Predictions of a model fitted to DFT for possibly hypothetical materials (not first-principles results)

At the ML-hybrid DFT (HSE06) level, rubidium perchlorate in Pnma shows an εs of 5.54.
According to ML-DFT (r2SCAN), a (10-14)-oriented surface of Ba6Gd2Te3O18 in R-3m has a surface formation energy of 1.03 J m-2.
According to ML-DFT (r2SCAN), Ca0.55Nb0.3La0.15 glass (remark: a learned potential made the glass) has a mass per unit volume of 3.32 g cm⁻³.
At the ML-DFT (r2SCAN) level, the Hf2Ga/AlP (001) metal-semiconductor junction shows an interface energy of 0.29 J m-2.
According to ML-DFT (r2SCAN), HfLaNi10 intermetallic in Pmmm has an ωp of 3.72 eV.
According to ML-DFT (r2SCAN), YScSb2 in Pmmn has an average linear thermal expansion coefficient at 300 K of 10.7 ppm/°C.
According to ML-DFT (r2SCAN), Si0.56Zr0.44Ox glass (remark: a learned potential made the glass) has a static relative permittivity εr of 9.3.
At the ML-DD-RSH-CAM level, the V_{O} defect in BaSr2AlO4F in I4/mcm (remark: further charges may be stable) shows a (+/0) defect level above the top of the valence band of 4.55 eV.